Approximate values from a learned model

When the Cu–Tc exchange defect in TcRh₆Cu₅ [Cmmm] (charge: 0) is calculated with ML-r²SCAN, the E_f (close antisite pair) is -0.24 eV.
When amorphous Fe78La22 oxynitride with 79% N is calculated with ML-r²SCAN (remark: a learned potential made the glass), the low-frequency dielectric constant is 19.9.
When the (210) BaLi₂Te₂ surface [Pnma] is calculated with ML-r2SCAN+rVV10, the VBM depth below vacuum is 4.79 eV.
When the cubic ZnS(110)/cubic CaO(100) heterojunction is calculated with ML-r2SCAN+rVV10 with HSE06 band edges, the barrier height for holes going from ZnS to CaO is 0.37 eV.
When K₂SrHg₂O₄ [C2/m] is calculated with ML-HSE06, the estimated VBM–CBM gap is 3.14 eV.
We ran ML-HSE06 on GaSbHF7 [P-1] and found that its estimated VBM–CBM gap is 6.47 eV.
When ZrZn₃ [R3̄m] is calculated with ML-r²SCAN, the bulk modulus is 112 GPa.
When InₓAl₁₋ₓAs (x = 0.875)/GaAs₁₋ₓPₓ (x = 0.6875) on a (001) InP substrate is calculated with ML-HSE06 with spin–orbit coupling (remark: this method failed a lab check), the barrier height for holes going from In₀.₈₇₅Al₀.₁₂₅As to GaAs₀.₃₁₂₅P₀.₆₈₇₅ is 0.02 eV.
When VPd₅Al₂ [I4/mmm] is calculated with ML-PBEsol, the intrinsic resistivity at 300 K is 31.1 μΩ cm.
When In0.5625Ga0.4375As/In0.0625Ga0.9375As0.875P0.125 on InP(001) is calculated with ML-HSE06 with spin–orbit coupling (remark: this method failed a lab check), the barrier height for electrons going from In₀.₅₆₂₅Ga₀.₄₃₇₅As to In₀.₀₆₂₅Ga₀.₉₃₇₅As₀.₈₇₅P₀.₁₂₅ is 0.24 eV.
When Zn₃O(SeO₄)₂ [P2₁/m] is calculated with ML-r²SCAN, the ε_∞ (r2SCAN) is 3.21.
We ran an ML model of a learned potential on non-crystalline Si₀.₉Y₀.₁O₀.₉₇₅N₀.₆₅ and found that its ρ is 2.91 g/cm3.